Values estimated by a neural network for known or invented materials (not calculations).

Calculations on La4B (Cmcm) with ML-r2SCAN yield a density of states at the Fermi energy of 0.95 per eV per atom.